# Machine-learning estimates

Formula  Space group  Functional  mh [m₀]
As2In3LiS2  P-4m2  ML-r2SCAN+rVV10  0.54